compound	symmetry	system	method	remark	result
a-Zr19.4Ti11.2Nb2.3O67.1	-	-	ML-r²SCAN+rVV10	a learned potential made the glass	elastic modulus (E) 131 GPa
molybdenum sulfide selenide (MoSeS)	P63mc	Tm_Mo, in the growth that favours it most	ML-r²SCAN+rVV10 with HSE06 band edges	further charges may be stable	formation energy with the Fermi level at midgap 3.32 eV
Hf3Rb6I2Br4Cl12	P3c1	-	ML-r²SCAN+rVV10	-	formation energy per atom -2.11 eV per atom
SnCdLi2S4	I-4	-	ML-r²SCAN and r²SCAN+rVV10	-	high-frequency dielectric constant ε_∞ 4.65
N6FeAl	Pm-3	-	ML-r2SCAN	-	plasma energy 1.73 eV
Li2CaB6Te2	Aea2	-	ML-HSE06+D3	-	predicted band gap E_g 0.29 eV
amorphous Hf56Al44 oxide	-	-	ML-r²SCAN+rVV10	a learned potential made the glass	elastic modulus (E) 156 GPa
AlIrMnV	F-43m	-	ML-PBEsol with spin–orbit coupling	-	electrical resistivity at 300 K 33.9 micro-ohm cm
Sn4CoMn	I4/m	Va_Mn[0], Mn-rich	ML-r2SCAN	-	energy of formation 0.38 eV
Au5Pd5Ca2	Pmmm	Au diffusion via vacancies, path: the easiest	ML-r²SCAN on a learned potential's paths	-	diffusion barrier 1.05 eV
Pt2Pd4Sr	I4/mmm	-	ML-r2SCAN	-	plasma energy 4.10 eV
Se14H10Au2Cu2N4	C2/c	-	ML-HSE06	-	predicted band gap E_g 1.21 eV